Surrogate-model predictions

diamond, As on the C site paired with a C vacancy [+2] by ML-HSE06 => hopping barrier for long-range diffusion 8.36 eV
silicon, Au substituting Si and migrating via a Si vacancy [+1] by estimated r2SCAN => migration energy 1.24 eV